Estimates for ideal, clean interfaces

At the estimated r2SCAN+rVV10 level, Pt2Ge(10-10)/Pt(110) shows a W_sep of 3.88 J/m2.

At the estimated r2SCAN+rVV10 level, R-3c Ga2O3(01-12) on P42/mbc SeO2(100) shows a W_sep of 0.53 J/m2.

At the estimated r2SCAN+rVV10 level, TiC(100)/PrN(100) (remark: this method failed a lab check: work of separation) shows a W_sep of 1.18 J/m2.

At the estimated r2SCAN+rVV10 level, NbGe2(10-11)/MnPt(001) shows a W_sep of 3.25 J/m2.

At the estimated r2SCAN+rVV10 level, Fm-3m NbC(100) on P63/mmc Ru(10-10) shows a W_sep of 3.54 J/m2.

According to estimated r2SCAN+rVV10, Ag(111)/TaB(111) has a W_sep of 2.51 J/m2.

At the estimated r2SCAN+rVV10 level, anti-CdI2-type Ta2C(0001) with an Ag(111) overlayer (remark: this method has passed no lab check, and failed one on pairs that react) shows a W_sep of 3.28 J/m2.

At the estimated r2SCAN+rVV10 level, ScSe(100)/Rb2S(111) (remark: this method failed a lab check: work of separation) shows a W_sep of 0.19 J/m2.

According to estimated r2SCAN+rVV10, Pm-3m LaPd3(110) on Pm-3m LaSn3(110) has a W_sep of 2.62 J/m2.

According to estimated r2SCAN+rVV10, Pt(110)/CaF2(110) (remark: this method failed a lab check: work of separation) has a W_sep of 0.77 J/m2.

According to estimated r2SCAN+rVV10, ScSb(100)/YSi(111) has a W_sep of 1.26 J/m2.

According to estimated r2SCAN+rVV10, Be(0001)/CaCd2As2(10-11) (remark: this method failed a lab check: work of separation) has a W_sep of 0.9 J/m2.

According to estimated r2SCAN+rVV10, CoPt(001)/Hf(10-10) has a W_sep of 5.34 J/m2.

At the estimated r2SCAN+rVV10 level, VB2(10-12)/YSb(100) shows a W_sep of 2.55 J/m2.

According to estimated r2SCAN+rVV10, Hf2Ge(112)/HoHg(111) has a W_sep of 3.12 J/m2.

According to estimated r2SCAN+rVV10, tetragonal BaTiO3(100)/BaZrO3(110) has a W_sep of 1.98 J/m2.